Estimates for ideal, clean interfaces

Task: estimate the surrogate r²SCAN+rVV10 result for cubic ZnAl₂O₄(110)/cubic Cu₃TaSe₄(110).
Answer: separation work 1.17 J/m2